Neural-network predictions for materials that may not exist:

Al4 La1 Pd2 Rh1 (space group R-3m, rhombohedral) | ML-r2SCAN meta-GGA | plasma frequency 4.37 eV
C1 Th1 (space group P-6m2, hexagonal) | ML-r2SCAN meta-GGA | average linear thermal expansion coefficient at 300 K 8.1 ×10⁻⁶ K⁻¹
In7 Pt2 Zr1 (space group I4/mmm, tetragonal) | ML-r2SCAN meta-GGA | G 40.8 GPa
amorphous La<sub>0.38</sub>Ga<sub>0.34</sub>Te<sub>0.28</sub>O<sub>1.64</sub> | ML-r²SCAN+rVV10 (remark: a learned potential made the glass) | mass density 5.64 g cm⁻³
Fe3 Ga3 Gd1 Ir3 Ru3 W3 (space group I4mm, tetragonal), (1 1 4)-oriented surface | ML-r2SCAN meta-GGA | work function Φ 4.54 eV
amorphous B<sub>0.03</sub>C<sub>0.93</sub>N<sub>0.04</sub> (density 3.057 g/cm³) | ML-r²SCAN+rVV10 (remark: a learned potential made the glass) | Young modulus 670 GPa
GeRuTe (space group Pmn21) | ML-r2SCAN meta-GGA | bulk modulus B<sub>0</sub> 127 GPa
AlAs (space group F-43m), Ti on Al's site | ML-HSE06 hybrid DFT (remark: further charges may be stable) | charge-state transition level (−/0) referenced to the VBM 1.73 eV